A fitted model's guesses for possibly hypothetical materials (not simulated directly):

When Li2SrPuBr8 (space group P2/m) is calculated with ML-r2SCAN+rVV10, the formation energy with spin-orbit coupling is -1.8 eV/atom.